Approximate values from a learned model for real and hypothetical materials (not first-principles results):

Formula & Functional & Remark & Formation energy [eV/atom] \\
\hline
amorphous As60Ta40 oxynitride with 28% N & ML-r2SCAN meta-GGA & a learned potential made the glass & -1.8 \\
Se$_{74}$Si$_{20}$Ga$_6$ glass & ML-r²SCAN+D3 & a learned potential made the glass & -0.3 \\